# A fitted model's guesses for possibly hypothetical materials (not simulated directly)

Compound & Space group & Theory & Result \\
\hline
Ti$_{10}$Ge$_7$ (titanium germanide) & P$\bar{3}$1m & ML-r2SCAN meta-GGA & Young's modulus 220 GPa \\
La$_4$Zn$_2$In intermetallic & R$\bar{3}$m & ML-r2SCAN meta-GGA & R(450 nm) 58.5 % \\